Estimated by a model fitted to DFT

Within ML-estimated HSE06, Si(i) [+2] in Hf0.5Zr0.5O2 in hafnia's polar orthorhombic form, with Hf and Zr in alternate (001) planes is found to have a migration enthalpy of 1.83 eV. The Si_Hf-Be_i complex in HfO2 in Pca21 was studied in ML-estimated HSE06, where its binding energy (positive if they attract) (Si_Hf(0) + Be_i(+2) → Si_Hf–Be_i(+2)) equals 1.18 eV.